Learned estimates of DFT results for materials that may not exist (not calculations):

Calculations on Fe8Pb3Br24Cl4 (space group P1) with ML-HSE06 hybrid DFT yield a predicted VBM–CBM gap of 1.9 eV.
Calculations on Mg2S3Se5Sn3 (space group P213, #198) with ML-HSE06 hybrid DFT yield a predicted VBM–CBM gap of 1.6 eV.
Calculations on In2O6PdZn (space group Cmmm, #65) with ML-HSE06 hybrid DFT yield a predicted VBM–CBM gap of 2.3 eV.
Calculations on PSe3Te (space group P21/m, #11) with ML-HSE06 hybrid DFT yield a predicted VBM–CBM gap of 0.0 eV.